Surrogate-model predictions

Within surrogate r2SCAN+rVV10, P63/mmc Zr(10-10) on P-3m1 CaMg2N2(10-11) (remark: this method failed a lab check: work of separation) is found to have a W$_{sep}$ of 1.9 J/m^2.

the cubic Si(100)/rhombohedral NaHoS$_2$(10$\bar{1}$4) interface was studied in surrogate r2SCAN+rVV10, where its W$_{sep}$ equals 1.22 J/m^2.

Cmcm TiSi2(010) on Fdd2 Au2O3(100) was studied in surrogate r2SCAN+rVV10 (remark: this method failed a lab check: work of separation), where its W$_{sep}$ equals 5.1 J/m^2.

the tetragonal K$_2$PdCl$_4$(001)/tetragonal MgH$_2$(110) interface was studied in surrogate r2SCAN+rVV10, where its W$_{sep}$ equals 0.07 J/m^2.